Estimates, from a fitted model

For each compound: ML-estimated bandgap [electronvolts]; ML-estimated formation enthalpy [eV/atom]; ML-estimated atomic volume [Å³]
Cu₀.₉₆Ag₀.₀₄I | 3.0, -0.34, 28.3
Bi0.07Sb1.93Te3 | 0.23, -0.13, 32.0
NaGdS₀.₀₈Te₁.₉₂ | 2.1, -1.50, 31.6
In₂BrN₃ | 2.0, -0.11, 16.62
AlTl₂InTe₄ | 1.0, -0.46, 31.6
MgAl₄Sb₄S | 1.5, -0.46, 27.8
Cu₂Re₃S₆ | 0.75, -0.49, 17.67
Zn0.25Co0.75Br2 | 3.5, -0.81, 26.5